Source of all values: a machine-learned model estimating the named method's output, not calculations or measurements. Some random noise has been added.

Checked the ML-r2SCAN meta-GGA segregation energy (negative when the best interface site is more stable than a site inside the semiconductor) for substitutional In on the Ge site at the interface that Ge(110) forms with ScGa3 (remark: an idealized interface) and got -1.03 eV.
Property: interfacial segregation energy (energy at the preferred interface site, taking the semiconductor interior as zero); system: Al substituting for Si at an interface site in the amorphous Ta0.6Si0.4O2.3/Si(001) stack (remark: an idealized interface; a learned potential made the glass); ML-r2SCAN meta-GGA value: -1.2 eV.
In ML-r2SCAN meta-GGA, the best-site segregation energy (interface minus semiconductor interior) associated with Zn at an interstitial site in the interfacial region of Rh2Si/Si(111) (remark: an idealized interface) is -2.8 eV.
For reference, the ML-r2SCAN meta-GGA segregation energy (best interface site versus semiconductor bulk, negative values favour pile-up) for an extra Zr atom between lattice sites at an interface site in the amorphous ErLaO3/Si(001) stack (remark: an idealized interface; a learned potential made the glass) is about -5.01 eV.
Property: best-site segregation energy; system: Al on the Si sublattice located at the SiGe(001)/amorphous Ca0.8Ge0.2O1.2 boundary (remark: an idealized interface; a learned potential made the glass); ML-r2SCAN meta-GGA value: -0.8 eV.
For the segregation energy (final minus initial energy as the dopant leaves the semiconductor interior for the best interface site) of a single B atom replacing Ge at the junction of Pt2Ge (Fe2P type) and Ge(111) (remark: an idealized interface), ML-r2SCAN meta-GGA yields about -0.3 eV.
Here the dopant segregation energy (best interface site relative to the semiconductor interior, negative if the interface is preferred) for an extra Mo atom between lattice sites where Ti3Rh5 meets Si(110) (remark: an idealized interface) is given by ML-r2SCAN meta-GGA as about -2.4 eV.
For a single N atom replacing Si sitting between the Ti (hcp) film and the Si(001) surface (remark: an idealized interface), the ML-r2SCAN meta-GGA minimum segregation energy (interface minus semiconductor interior, at the most favourable site) is -3.3 eV.
The interfacial segregation energy that ML-r2SCAN meta-GGA assigns to a single Ag interstitial at the interface between Cr3Si and SiGe(110) (remark: an idealized interface) is -2.18 eV.
ML-r2SCAN meta-GGA puts the segregation energy (energy change on moving the dopant from inside the semiconductor to its most stable interface site) for the Cl interstitial sitting between the amorphous La0.8Si0.2O1.6 film and the Si(001) surface (remark: an idealized interface; a learned potential made the glass) at -5.16 eV.
Within ML-r2SCAN meta-GGA, the segregation energy (energy change on moving the dopant from inside the semiconductor to its most stable interface site) for the In_Si substitutional defect at the amorphous SnO2/Si(001) interface (remark: an idealized interface; a learned potential made the glass) comes to about 0.2 eV.
Entry for one B atom in an interstitial position at the Si(001) face beneath a layer of La (remark: an idealized interface): ML-r2SCAN meta-GGA segregation energy (energy change on moving the dopant from inside the semiconductor to its most stable interface site) = -3.8 eV.
ML-r2SCAN meta-GGA dopant segregation energy (positive if the dopant prefers the semiconductor interior to every interface site) for substitutional S at the amorphous Ti0.6Zn0.4O1.6/SiGe(001) interface (remark: an idealized interface; a learned potential made the glass): -1.5 eV.
In the ML-r2SCAN meta-GGA description of Sb on a host lattice site at the Ge(001) face beneath a layer of Ru (remark: an idealized interface), the dopant segregation energy (best interface site relative to the semiconductor interior, negative if the interface is preferred) is -1.11 eV.
For a system consisting of a single N atom replacing Si placed at the Zr5Ge3-on-Si(111) interface (remark: an idealized interface), the ML-r2SCAN meta-GGA segregation energy per atom (most stable interface position minus a position inside the semiconductor) is about -2.3 eV.
Modelling Al at a site normally held by Si in the interfacial region of Pd (fcc)/Si(110) (remark: an idealized interface) with ML-r2SCAN meta-GGA, one finds that the bulk-to-interface segregation energy is -1.68 eV.
In ML-r2SCAN meta-GGA, the interfacial dopant segregation energy associated with N substituting for Si at the boundary between SiGe(110) and a film of ErZn12 (remark: an idealized interface) is -2.1 eV.
